Estimated by a model fitted to DFT

Compound, Functional, Remark, Work of separation [J m-2]
fcc copper (100) grown on pyrochlore lutetium stannate (110), ML-estimated r2SCAN+rVV10, this method failed a lab check: work of separation, 1.15
C15 NdPt2 (110) grown on columbite calcium metaniobate (010), ML-estimated r2SCAN+rVV10, this method failed a lab check: work of separation, 1.61
cubic actinium dihydride (111) grown on hcp lutetium (0001), ML-estimated r2SCAN+rVV10, -, 1.8
tetragonal Hf3Te2 (001) grown on Heusler Co2MnSn (100), ML-estimated r2SCAN+rVV10, -, 1.38